Approximate values from a learned model for real and hypothetical materials (not first-principles results).

When W in Al at 800 K is calculated with ML-r2SCAN, the free energy of segregation to grain boundaries is -0.3 eV. When crystalline TiVC2 on amorphous Al2O3 with 7 O/nm² between them is calculated with ML-r2SCAN (remark: a learned potential made the glass), the unrelaxed work of separation is 2.1 J/m². When orthorhombic Hf12CdSnS8 (Imm2) is calculated with ML-r2SCAN, the bulk modulus is 132 GPa. We ran ML-r2SCAN on ThSc2NbGe8 (P-3) (remark: without LO-TO splitting) and found that its highest zone-center phonon frequency is 262 cm-1. When Immm CsO(011) on P63mc GaN(11-20) is calculated with ML-r2SCAN+rVV10 (remark: this method failed a lab check), the work of separation is 0.3 J/m². We ran ML-r2SCAN on rhombohedral NaYO2 (R-3m) and found that its shear modulus is 58 GPa. We ran ML-r2SCAN+rVV10 with HSE06 band edges on Fd-3m YIr2(100) on F-43m AlP(110) (remark: this method failed a lab check) and found that its electron barrier is 0.7 eV. When bilayer ScAsS4 is calculated with ML-r2SCAN+rVV10 (remark: this method failed a lab check), the work of separation is 0.24 J/m².